Machine-learning estimates, not calculations

ML-estimated r2SCAN gives Ti migration by the interstitial mechanism in YOF in R-3m (rhombohedral, charge +2) a migration barrier of 1.76 eV.